Calculated results with some random noise added

Crystal & Symmetry & System & Theory & Remark & Result \\
\hline
wurtzite GaN & P63mc & B_Ga-Si_Ga complex & approximate HSE06 & - & binding energy evaluated at the conduction band's bottom -0.22 eV \\
Hf0.5Zr0.5O2 in hafnia's polar orthorhombic form, with Hf and Zr in alternate (001) planes & - & N on the O sublattice with substitutional Al on the Hf site as its nearest neighbour & approximate HSE06 & - & binding energy when E_F lies at mid-gap 0 eV \\
wurtzite AlN & P63mc & one N atom in an interstitial position in the first coordination shell of Ge at a site normally held by Al & approximate HSE06 & the host may rearrange around Ge_Al–N_i(-4); Ge_Al–N_i(-4) may not be converged & pair binding energy for a Fermi level at the conduction band's bottom 0.45 eV \\
β-Ga2O3 & C2/m & Ti on the Ga sublattice in the first coordination shell of substitutional Al on the Ga site & approximate HSE06 & - & binding energy, neutral complex from neutral partners -0.11 eV \\
rock-salt MgO & - & substitutional N on the O site in the first coordination shell of Sc substituting for Mg & approximate HSE06 & N_O(+4) may not be converged & binding energy for E_F pinned at the valence band's top -1.41 eV \\
4H-SiC & - & O at a site normally held by C paired with the O-on-C substitution at nearest-neighbour distance & approximate HSE06 & - & complex binding energy, O_C(0) + O_C(0) → O_C–O_C(0) 1.27 eV \\
β-Si3N4 & P63/m & carbon atom occupying a silicon site next to a P_Si substitution & approximate HSE06 & - & energy released by the reaction C_Si(0) + P_Si(-1) → C_Si–P_Si(-1) 1.23 eV \\
cubic InP & F-43m & O_P substitutional defect as a nearest neighbour of the Mg_In substitutional defect & approximate HSE06 & - & energy released by the reaction Mg_In(-1) + O_P(+1) → Mg_In–O_P(0) 1 eV \\
zinc-blende ZnS & F-43m & complex of an Ag atom occupying a Zn site and a missing S atom & approximate HSE06 & - & energy released by the reaction Ag_Zn(-1) + v_S(+2) → Ag_Zn–v_S(+1) 1.26 eV \\
hafnon, HfSiO4 & - & yttrium replacing a hafnium atom next to the oxygen vacancy & approximate HSE06 & - & complex binding energy, Y_Hf(-1) + v_O(-1) → Y_Hf–v_O(-2) -0.12 eV \\
silicon & - & Si at an interstitial site next to Ga occupying one Si site & approximate HSE06 & Ga_Si–Si_i(+1) has rearranged away from the named sites & charge-neutral pair binding energy 2.54 eV \\
wurtzite ZnO & P63mc & Sn on Zn's site next to interstitial H & approximate HSE06 & - & binding energy of the neutral pair 0.43 eV \\
θ-Al2O3 & - & silicon atom occupying an aluminum site paired with a V_O vacancy & approximate HSE06 & Si_Al–v_O(+3) has rearranged away from the named sites & pair binding energy at total charge +3 -0.92 eV \\
α-quartz SiO2 & - & nearest-neighbour configuration of one P atom in place of a host Si atom and Hf occupying one Si site & approximate HSE06 & - & Fermi-level-dependent binding energy at the valence band's top 0.77 eV \\
bixbyite In2O3 & Ia-3 & hydrogen interstitial beside a germanium atom occupying an indium site & approximate HSE06 & - & binding energy at E_F = mid-gap -0.46 eV \\
zinc-blende ZnSe & - & complex of lithium substituting for zinc and the zinc vacancy & approximate HSE06 & Li_Zn–v_Zn can rearrange into a lower defect & stabilization energy of the pair in Li_Zn(-1) + v_Zn(-2) → Li_Zn–v_Zn(-3) -1.09 eV \\
α-SnO & P4/nmm & vacancy of Sn next to a vacancy of Sn & approximate HSE06 & the host may rearrange around v_Sn–v_Sn(-2) & binding energy (positive if they attract) (v_Sn(-2) + v_Sn(-2) + 2 h⁺ → v_Sn–v_Sn(-2)) 0.01 eV \\
m-ZrO2 & - & Al_Zr-Ga_Zr complex & approximate HSE06 & - & binding energy (positive if they attract) (Fermi level at the conduction band's bottom) 0.15 eV \\
HfO2 & Pca21 & substitutional F on the O site adjacent to Si on the Hf sublattice & approximate HSE06 & - & binding energy (positive if they attract) (Fermi level at mid-gap) 0.75 eV \\
h-BN & P63/mmc & 1NN complex of a single B vacancy with Si occupying one B site & approximate HSE06 & v_B can rearrange into a lower defect & binding energy (positive if they attract) (Si_B(+1) + v_B(-1) → Si_B–v_B(0)) 2.09 eV \\
α-CaF2 & - & O atom occupying a F site beside Na substituting for Ca & approximate HSE06 & - & binding energy (attraction positive) for Na_Ca(-1) + O_F(0) → Na_Ca–O_F(-1) 0.1 eV \\
bulk 2H-WSe2 & - & V_Se vacancy beside substitutional O on the Se sublattice & approximate HSE06 & - & binding energy (positive if they attract) (Fermi level at the conduction band's bottom) 0.17 eV \\
crystalline InGaZnO4, with Ga and Zn ordered in rows & - & Sn_Ga-V_In pair & approximate HSE06 & Sn_Ga–v_In(-2) can rearrange into a lower defect; Sn_Ga–v_In can rearrange into a lower defect & energy lowering upon pairing, Sn_Ga(+1) + v_In(-3) → Sn_Ga–v_In(-2) 1.25 eV \\
zinc-blende GaAs & F-43m & complex of substitutional B on the Ga sublattice and O on the As site & approximate HSE06 & - & binding energy in the neutral charge state 0.51 eV \\